Machine-learning estimates, not calculations

- wurtzite GaN, extra, interstitial carbon atom beside indium in place of one gallium atom: ML-HSE06 complex binding energy with E_F at mid-gap 0.02 eV
- 4H-SiC, substitutional Ti on the Si site immediately neighbouring a single Ge atom replacing C: estimated HSE06 binding energy (positive if they attract) (Ge_C(0) + Ti_Si(-1) → Ge_C–Ti_Si(-1)) 0.26 eV
- polar orthorhombic HfO2, single S atom replacing O directly beside Sn occupying one Hf site: ML-estimated HSE06 pair binding energy for a Fermi level at mid-gap 0.65 eV
- α-quartz SiO2 (P3221), Be_i-F_i complex: surrogate HSE06 binding energy (Fermi level at the conduction band's bottom) 0.5 eV